compound & space group & functional & ω$_p$,min [eV] \\
\hline
Mg$_{13}$Mn$_4$ & C2/m & ML-DFT (r2SCAN) & 2.7 \\
Ba$_2$O$_6$SbZn & P2$_1$/c & ML-DFT (r2SCAN) & 1.3 \\
Ag$_6$Mn$_2$Ni & C222 & ML-DFT (r2SCAN) & 4.9 \\
Al$_7$BaBiCuPt$_6$Ru & Pm & ML-DFT (r2SCAN) & 2.3 \\
PdSc$_2$Si$_2$ & P4/mbm & ML-DFT (r2SCAN) & 2.4 \\
BaCa2Au & Cmcm & ML-DFT (r2SCAN) & 2.3 \\
Au$_2$Mg$_8$Pd$_4$Ru$_3$Ti$_2$ & Pmmm & ML-DFT (r2SCAN) & 3.0 \\
CoLa$_3$Zn & C2/m & ML-DFT (r2SCAN) & 1.8 \\